# Machine-learning estimates for real and hypothetical materials (not simulated directly)

- gold nitride (Au2N) (#206): ML-r²SCAN predicted band gap 0.0 eV
- Pm-3m NdHg (100) contact on Cm B4C (010): ML-r²SCAN+rVV10 with HSE06 band edges (remark: this method failed a lab check; 4f levels left out) electron barrier 2.2 eV
- β-AlGaO3/β-Ga2O3 on β-Al0.5Ga1.5O3(001): an ML model of a dielectric-dependent hybrid + spin-orbit coupling (remark: this method failed a lab check) hole barrier from the first layer into the second -0.1 eV
- InAs (001)–TiC interface: ML-r²SCAN interface energy 0.9 J/m²
- glassy In0.43Ga0.41Al0.1Zn0.06O1.47: ML-r²SCAN+rVV10 (remark: a learned potential made the glass) density 5.8 g/cm³
- gallium iron oxide (GaFeO3) (#62), (100) facet, from the bulk band edges: ML-r²SCAN+U ionization potential 7.2 eV
- a-SiO2/(Mo,Pm)Ox/a-HfO2 (Mo:Pm = 75:25 in the interlayer): ML-r²SCAN (remark: a learned potential made the glass; this method failed a lab check; the HfO2 is largely crystalline) threshold shift -0.32 V
- glassy La0.38Te0.36Bi0.19Hf0.07O1.72: ML-r²SCAN (remark: a learned potential made the glass) static dielectric constant 19
- scandium neptunium tungsten carbide (ScNp2WC4) (#123): ML-r²SCAN formation energy -0.4 eV/atom
- CsC4O3N2H4Cl (#2): ML-r²SCAN static dielectric constant 4.6
- In0.1875Al0.1875Ga0.625P–AlxGa1−xAs (x = 0.75) heterointerface, strained to GaAs (001): ML-HSE06 + spin-orbit coupling (remark: this method failed a lab check) hole barrier from the first layer into the second -0.1 eV
- GeCaO3 (#14), molybdenum substituting for germanium, at the allowed chemical potentials that minimize its formation energy: ML-r²SCAN+rVV10 with HSE06 band edges (remark: further charges may be stable) formation energy with Fermi level in mid gap 0.2 eV